Machine-learning estimates, not calculations

When substitutional Y on the Al site neighboring interstitial vanadium in theta-alumina [C2/m, No. 12] is calculated with surrogate DFT-HSE06 (remark: shallow levels aren't counted), the donor ionization energy (+/0) is 1.57 eV.

We ran ML-predicted DFT-HSE06 on Ba on Zr's site next to La on Hf's site in HfZrO4 [Pc] (an ordered alloy) (remark: shallow levels aren't counted) and found that its trap depth Ec − Et (2+/+) is 5.03 eV.